Learned estimates of DFT results for known or invented materials (not calculations)

* Be6SiBiNO12 (C2): ML-r2SCAN predicted energy gap 3.14 eV
* CaMg2As2 (P-3m1), As self-interstitial: ML-HSE06 (remark: further charges may be stable) E(0/+1) - E_VBM 0.86 eV